CsNaCd3S4 (Cm) | ML-r2SCAN | Eg (r2SCAN, no SOC) 1.95 eV
BiGaSiO5 (C2/c) | ML-r2SCAN | Eg (r2SCAN, no SOC) 3.39 eV
TlLiAg2Br4 (Cmcm) | ML-r2SCAN | Eg (r2SCAN, no SOC) 2.81 eV
CaGe2Br6 (C2/m) | ML-r2SCAN | Eg (r2SCAN, no SOC) 2.81 eV
CuLi2KBr4 (Cmcm) | ML-r2SCAN | Eg (r2SCAN, no SOC) 3.09 eV
Fr3As2Br9 (P-3m1) | ML-r2SCAN | Eg (r2SCAN, no SOC) 2.07 eV
Ca8Sb4H2Te (I4/mmm) | ML-r2SCAN | Eg (r2SCAN, no SOC) 1.15 eV
Y2MgF8 (C2/m) | ML-r2SCAN | Eg (r2SCAN, no SOC) 7.97 eV
Cs3BrCl2 (P4/nmm) | ML-r2SCAN | Eg (r2SCAN, no SOC) 5.15 eV
C6H4CdN4O2 (P2_1/m) | ML-r2SCAN | Eg (r2SCAN, no SOC) 2.93 eV
Zn2Ba2CsF9 (R3m) | ML-r2SCAN | Eg (r2SCAN, no SOC) 5.80 eV
ZrCr2O8 (P-3m1) | ML-r2SCAN | Eg (r2SCAN, no SOC) 2.45 eV